About these data: all values are estimated by a machine-learned model of the named method and are neither calculated nor measured. Some random noise has been added.

[estimated HSE06] The binding energy for neutral pair from neutral constituents (> 0 is attractive) for a Ta substitutional on Ti adjacent to an interstitial Pt atom in rutile TiO2 is about 0.2 eV.
This section concerns the Co_i–Cu_i complex in cubic Sc2O3 (Ia-3), whose E_b for neutral defects (positive means attraction) in estimated HSE06 is 0.8 eV.
The estimated HSE06 E_bind for neutral pair from neutral constituents (energy cost of separating the pair) for the (W_Zn + C_i) complex in zinc telluride (ZnTe) is 4.3 eV.
Method: estimated HSE06; property: pair binding energy (neutral charge states, negative if unbound); structure: the nearest-neighbour pair of the Ni_W substitutional defect and As on the Se sublattice in 1L WSe₂; value: 1.44 eV.
With exchange and correlation described by estimated HSE06, the binding energy E_b (neutral pair from neutral constituents, > 0 is attractive) for the (Hf_i + Ca_Zn) complex in zinc-blende ZnSe (F-43m) is 0.53 eV.
